Estimates for ideal, clean interfaces

ML-estimated r2SCAN+rVV10 run on Pbcn Mo2C(010) on P6/mmm ZrB2(10-11) finished: ideal work of separation (W_sep) = 4.4 J/m^2
ML-estimated r2SCAN+rVV10 run on VTc(110) on BaZnO2(01-12) (remark: this method failed a lab check: work of separation) finished: ideal work of separation (W_sep) = 2.12 J/m^2
ML-estimated r2SCAN+rVV10 run on Ce(001) on TiSi(110) (FeB structure) (remark: this method has passed no lab check, and failed one on pairs that react) finished: separation work = 2.46 J/m^2
ML-estimated r2SCAN+rVV10 run on Pt(110) on Y2C3(110) finished: ideal work of separation (W_sep) = 4.65 J/m^2
ML-estimated r2SCAN+rVV10 run on NbC(100) on CuAu3(100) finished: ideal work of separation (W_sep) = 2.26 J/m^2
ML-estimated r2SCAN+rVV10 run on Imma BaAg2(011) on P42/mnm FeGa3(001) (remark: this method failed a lab check: work of separation) finished: ideal work of separation (W_sep) = 1.58 J/m^2
ML-estimated r2SCAN+rVV10 run on MgAu(100) on Cu(111) finished: ideal work of separation (W_sep) = 2.71 J/m^2
ML-estimated r2SCAN+rVV10 run on MgSc2S4(110) on CaF2(110) finished: ideal work of separation (W_sep) = 0.46 J/m^2
ML-estimated r2SCAN+rVV10 run on CoGe2(111) on trigonal La2O3(0001) (remark: this method failed a lab check: work of separation) finished: ideal work of separation (W_sep) = 0.79 J/m^2
ML-estimated r2SCAN+rVV10 run on Ag3Sn(001) on NdRhO3(011) (remark: this method failed a lab check: work of separation) finished: ideal work of separation (W_sep) = 1.83 J/m^2
ML-estimated r2SCAN+rVV10 run on Ag(111) on CaWO4(112) (scheelite structure) (remark: this method failed a lab check: a work of adhesion's change between two substrates) finished: separation work = 0.58 J/m^2
ML-estimated r2SCAN+rVV10 run on P63/mmc Ta3AlC2(0001) on Cmcm BaPd(111) finished: ideal work of separation (W_sep) = 2.43 J/m^2
ML-estimated r2SCAN+rVV10 run on P4/mbm Nb3B2(100) on Cmcm CrB(010) finished: ideal work of separation (W_sep) = 5.39 J/m^2
ML-estimated r2SCAN+rVV10 run on W2C(010) on TiSe2(0001) finished: ideal work of separation (W_sep) = 1.74 J/m^2
ML-estimated r2SCAN+rVV10 run on NbB(001) on CaSe(100) (remark: this method failed a lab check: work of separation) finished: ideal work of separation (W_sep) = 1.57 J/m^2
ML-estimated r2SCAN+rVV10 run on Ag(100) on BaPd(010) finished: ideal work of separation (W_sep) = 1.17 J/m^2